Output of a DFT surrogate for real and hypothetical materials

| Crystal | Symmetry | System | Theory | Remark | Result |
|---|---|---|---|---|---|
| Ba in Co at 400 K | - | - | ML-r2SCAN | - | grain boundary segregation free energy -2.22 eV |
| strontium calcium gallium arsenide Sr2CaGa2As4 | C2/c | Nb dopant on a Ga site | ML-HSE06 | further charges may be stable | acceptor ionization energy (0/-) 0.80 eV |